Machine-learning estimates, not calculations

When P63mc CdS(10-10) on Cmcm AgCuS(100) is calculated with ML-predicted r2SCAN+rVV10, the ideal work of separation is 0.69 J m-2.
We ran ML-predicted r2SCAN+rVV10 on hexagonal magnesium(0001) covered by hexagonal Zr5Si3(0001) and found that its ideal work of separation is 2.08 J m-2.